# Surrogate-model predictions for materials that may not exist (not simulated directly)

Compound	Space group	Functional	Reflectance (550 nm) [%]
Ga2MgRh4Ni	P4/mmm, no. 123	ML-DFT-r2SCAN	58
Al3CuLa	I4mm, no. 107	ML-DFT-r2SCAN	57
Ga2YLaP2	P-3m1, no. 164	ML-DFT-r2SCAN	37
Cd6Cu2Pt6Au9	C2/m	ML-DFT-r2SCAN	58
Sr11Ca3H2PtAu2	Imm2, no. 44	ML-DFT-r2SCAN	59
Au4Mg4Ca3	Immm, no. 71	ML-DFT-r2SCAN	72
Rh7MgSr2	Cmmm, no. 65	ML-DFT-r2SCAN	64
Rh2BGe	Pmc2_1, no. 26	ML-DFT-r2SCAN	48
ZrPdSrTe3	P2_1/m, no. 11	ML-DFT-r2SCAN	39
MgNbPt	P4/nmm	ML-DFT-r2SCAN	58
Ni3TiScZrHf	R3m, no. 160	ML-DFT-r2SCAN	53
Au3NiCa4Ra4	Fm-3m, no. 225	ML-DFT-r2SCAN	61
Ga4Sc4Y5	I4/m, no. 87	ML-DFT-r2SCAN	50
Ta4GeAu3Se13	I-42m	ML-r²SCAN+rVV10	33
Ga2ZnBa3	Cmmm, no. 65	ML-DFT-r2SCAN	64
Rh5RuZr6	P1, no. 1	ML-DFT-r2SCAN	47